## ZnPtTeO<sub>6</sub> [P4<sub>2</sub>nm], (110) face, from the bulk band edges
ML-HSE06 results
ionization potential: 8.6 eV

## NaYF4 [I41/amd], (110) surface, from the bulk band edges
ML-HSE06 results
ionization potential: 10.2 eV

## LiPTeO<sub>5</sub> [P-1], (100) face, from the bulk band edges
ML-r2SCAN results
ionization potential: 6.5 eV

## AlGaSb2 [I-42d], (101) surface, from the bulk band edges
ML-HSE06 results
ionization potential: 4.7 eV

## Ca<sub>2</sub>NCl [R-3m], (10-14) face, from the bulk band edges
ML-r2SCAN+rVV10 results
ionization potential: 3.7 eV

## Ra<sub>4</sub>Sr<sub>2</sub>Ta<sub>3</sub>Tl<sub>3</sub>O<sub>18</sub> [P2<sub>1</sub>/c], (100) face, from the bulk band edges
ML-HSE06 results
ionization potential: 6.2 eV

## AgGaCl2 [R-3m], (11-20) surface, from the bulk band edges
ML-HSE06 results
ionization potential: 5.7 eV

## PbS [Fm-3m], (331) surface, from the bulk band edges
ML-r2SCAN+rVV10 results
ionization potential: 4.3 eV